Machine-learning estimates, not calculations

formula	space group	system	theory	result
baddeleyite-type HfO2	-	La_Hf-Na_i	surrogate DFT-HSE06	pair binding energy (La_Hf (q = -1) + Na_i (q = +1) ⇌ (La_Hf–Na_i) (q = 0), energy released on pairing) 0.37 eV
wurtzite GaN	P63mc	Ba on Ga's site next to Li on Ga's site	ML-estimated DFT-HSE06	pair binding energy (Ba_Ga (q = -1) + Li_Ga (q = -2) ⇌ (Ba_Ga–Li_Ga) (q = -3), energy released on pairing) -0.51 eV